# Neural-network predictions for possibly hypothetical materials (not first-principles results)

Q: What does ML-r2SCAN+rVV10 give for Hf2N2S(0001) covered by Sr(0001) (remark: this method failed a lab check)?
A: The work of interfacial separation is 1.4 J m-2.

Q: What does ML-r2SCAN+rVV10 give for BiCuS2(001) covered by Nd2O2Se(01-11) (remark: this method failed a lab check)?
A: The work of interfacial separation is 0.6 J m-2.

Task: estimate the ML-r2SCAN result for CuCo in P-6m2.
Answer: formation enthalpy 0.1 eV atom⁻¹

Task: estimate the ML-r2SCAN result for Si(111) covered by Sc5Si3, with segregated Pt.
Answer: interfacial energy per unit area (γ_int) -0.1 J m-2

Task: estimate the ML-r2SCAN+rVV10 result for Ca2AtBr3 in R-3m.
Answer: predicted band gap Eg 4.1 eV

Task: estimate the ML-r2SCAN+rVV10 result for a dilute Ge solute in C in P63/mmc.
Answer: solution enthalpy referenced to the pure solute element 6.0 eV

Task: estimate the ML-r2SCAN result for Pt2Ni4Co3 in C2/m.
Answer: B0 221 GPa

Q: What does ML-r2SCAN give for Mg6ScY in C2221?
A: The shear elastic modulus is 23 GPa.